Machine-learning estimates, not calculations

With ML-estimated HSE06, we obtain for the interstitial C atom carrying total charge +4 in ZrO2 (tetragonal) a kinetic barrier to long-range diffusion of 1.58 eV.
Calculations on Re_Zn bound to a nearest-neighbour Zn vacancy [-1] in zinc-blende ZnSe with estimated r2SCAN yield a diffusion barrier of 1.88 eV.
Calculations on the 0 state of Zr on interstitial sites in 3C-SiC with surrogate r2SCAN yield a long-range migration barrier of 1.75 eV.
Calculations on interstitially diffusing Ge carrying total charge +2 in SnO [P4/nmm] (tetragonal) with ML-predicted HSE06 yield a migration barrier of 0.97 eV.
Calculations on vacancy-mediated C_O (V_O partner), q = +2 in Al2O3 [R-3c] (corundum) with estimated r2SCAN yield a migration barrier of 2.62 eV.
With surrogate r2SCAN, we obtain for the Cr interstitial in charge state +1 in BeO [P63mc] (wurtzite) a migration enthalpy of 1.33 eV.
With ML-predicted HSE06, we obtain for mobile interstitial Re [+2] in TiO2 (anatase) a hopping barrier for long-range diffusion of 1.76 eV.
With ML-predicted r2SCAN, we obtain for the +1 state of Br interstitial in ZnTe (zinc-blende) a migration barrier of 0.66 eV.
Calculations on Co interstitial in the +1 charge state in YF3 [Pnma] (orthorhombic) with ML-predicted r2SCAN yield a long-range migration barrier of 1.34 eV.
Calculations on As migration by the vacancy mechanism in Y3Al5O12 [Ia-3d] (garnet, on O's site, paired with a vacancy of O, charge -1) with surrogate r2SCAN yield an energy barrier for diffusion (excluding formation) of 3.63 eV.
Calculations on N_int carrying total charge -1 in ZnO (wurtzite) with ML-predicted r2SCAN yield a kinetic barrier to long-range diffusion of 1.59 eV.
With ML-predicted r2SCAN, we obtain for the Hf interstitial carrying total charge +4 in GaAs (zinc-blende) a rate-limiting migration barrier of 2.29 eV.
Calculations on Sn on interstitial sites in the 0 charge state in cuprite Cu2O with surrogate r2SCAN yield a rate-limiting migration barrier of 0.47 eV.
With ML-r2SCAN, we obtain for the Pd_C-V_C pair in TaC [Fm-3m] (rock-salt) a hopping barrier for long-range diffusion of 3.94 eV.
Calculations on Co in interstitial configuration with charge +2 in Si2N2O (orthorhombic) with ML-predicted HSE06 yield a kinetic barrier to long-range diffusion of 0.45 eV.
With estimated r2SCAN, we obtain for Se(i) carrying total charge 0 in bixbyite Sc2O3 a rate-limiting migration barrier of 1.37 eV.
Calculations on substitutional Zr on the Y sublattice diffusing with a Y vacancy with charge -2 in YOF (rhombohedral) with surrogate r2SCAN yield a migration barrier of 3.25 eV.
With surrogate r2SCAN, we obtain for diffusing Pd interstitials, q = +1 in SiGe [F-43m] (ordered zinc-blende) a hopping barrier for long-range diffusion of 0.31 eV.
With ML-HSE06, we obtain for vacancy-assisted Si on Al sites (with V_Al), q = -2 in AlAs (zinc-blende) a long-range migration barrier of 2.5 eV.
With ML-estimated HSE06, we obtain for migration of interstitial tantalum in HfZrO4 [Pc] (ordered ferroelectric, charge +2) a migration barrier of 2.3 eV.
Calculations on the O_Ge–V_Ge complex in the -2 charge state in Ge [Fd-3m] (diamond-cubic) with ML-HSE06 yield an energy barrier for diffusion (excluding formation) of 1.73 eV.
With estimated r2SCAN, we obtain for Lu(C) diffusing via V(C), q = +1 in diamond a migration barrier of 10.02 eV.
Calculations on Pt interstitial [+1] in CdTe (zinc-blende) with estimated r2SCAN yield a long-range migration barrier of 0.5 eV.
With ML-r2SCAN, we obtain for Be(Si) diffusing via V(Si) in charge state +2 in Si (diamond-cubic) a migration barrier of 1.49 eV.